Estimates, from a fitted model

For each compound: ML-estimated thermal conductivity κ [W/(m K)]; ML-estimated melting point [K]; ML-estimated enthalpy of formation [eV/atom]; ML-estimated Debye temperature [K]; ML-estimated Young modulus [GPa]
BaSrSb (I4/mmm): 0.95 1616 -1.04 179 46.5
Y₃NiS₆: 1.55 1597 -1.88 325 92
AgMgBi: 12.7 869 -0.17 176 55
Li₂YLuCl₈: 1.21 882 -2.42 221 29.7
PrYS3: 1.55 1887 -2.38 302 89
ZnSbF₅: 1.03 720 -2.47 255 42.8
Ba5CdInP5: 0.92 1504 -1.06 226 58
Cs₀.₀₁Li₀.₉₉Ni₀.₄₅Al₀.₀₅Co₀.₅O₂: 5.6 1440 -1.74 536 167
Cu0.88Ag0.09Na0.01InTe2 (I-42d): 2.47 1011 -0.32 189 49.0
Ni₂BiSe₂ (P6₃/mmc, hexagonal): 12.0 1055 -0.31 191 63
Cu₃NbS₃.₈₉Se₀.₁₁: 3.72 1412 -0.71 289 63
CrCu₀.₅Ni₀.₅O₂: 4.49 1966 -1.77 469 164
BeGeAs₂: 37.1 1392 -0.21 410 128
Zr₃Sb₄: 5.00 1805 -0.80 281 127
Ti₃Cd₂Fe₁₂Si₁₀: 3.77 1536 -0.43 534 256
Lu₃Ni₃Sb₄ (I-43d, cubic): 2.61 1711 -0.86 288 142
CsGaBi₂Te₂S₃: 0.448 975 -0.62 163 35.0
Dy₀.₅Nd₀.₅PO₄: 3.94 1806 -3.37 476 147
BaTbAgTe3 (Cmcm): 0.80 1446 -1.41 175 51
Cu₀.₅Ag₀.₅I: 0.501 755 -0.33 130 26.3
RbAl(WO₄)₂: 2.53 1373 -2.49 297 67
Ag₇.₆₈Tl₀.₃₂GeS₆: 0.250 1051 -0.19 167 34.5
RbLuZrTl₂S₅: 0.79 1458 -1.53 201 59
PBi: 7.7 775 -0.02 184 59
Y₂SiS₅: 1.96 1594 -1.81 338 84
ZnTc₃Br₁₄: 0.80 562 -0.67 136 19.3
BeGeP₂: 56 1633 -0.36 554 159
Y₀.₉₉Al₀.₀₁VO₄: 9.6 2079 -3.19 478 140
GdNb₄O₁₃Tb: 1.90 1862 -3.22 448 168
NaTe₂: 0.77 679 -0.51 153 23.1
RbAsBrF₃: 0.67 462 -2.11 155 17.0
Rb5Mg3GeCl15: 0.84 796 -2.05 227 29.3